A fitted model's guesses (not calculations):

We ran ML-HSE06 hybrid DFT on Pd2ZrSe3 in P2_1/m, #11 and found that its predicted band gap is 0.00 eV. When SrLiInTe3 in P2_1/m, #11 is calculated with ML-HSE06 hybrid DFT, the predicted band gap is 1.45 eV. When KLiV2Si4O12 in C2/m is calculated with ML-HSE06 hybrid DFT, the predicted band gap is 3.31 eV. We ran ML-HSE06 hybrid DFT on Ge8Te7S in R3m, #160 and found that its predicted band gap is 0.67 eV. We ran ML-HSE06 hybrid DFT on Rb2AgCl7 in C2/m, #12 and found that its predicted band gap is 1.64 eV. We ran ML-HSE06 hybrid DFT on ZnSn4IrPt in P4/mmm, #123 and found that its predicted band gap is 0.00 eV. We ran ML-HSE06 hybrid DFT on Mg4P2IBr in I-4, #82 and found that its predicted band gap is 2.92 eV. When NaSrGaAs2 in C2/m, #12 is calculated with ML-HSE06 hybrid DFT, the predicted band gap is 0.79 eV.